# Surrogate-model predictions for possibly hypothetical materials (not simulated directly)

Mg₆WO₈ (Cmmm)
functional: ML-r2SCAN+U
estimated electronic band gap: 1.7 eV